compound  theory  interface energy [J/m²]
NbSn2/6H-SiC(0001) Schottky junction  ML-r2SCAN meta-GGA  1.80
Re2P/Ge(110) Schottky junction  ML-r2SCAN meta-GGA  1.38
LaNi3/InAlP2(110) Schottky junction  ML-r2SCAN meta-GGA  -1.11
Ni2Si/4H-SiC(000-1) Schottky junction  ML-r2SCAN meta-GGA  1.90